# Output of a DFT surrogate

Calculations on Hg2GeSiAs4 [I-4, tetragonal] with ML-r²SCAN+rVV10 yield an elastic modulus of 83 GPa.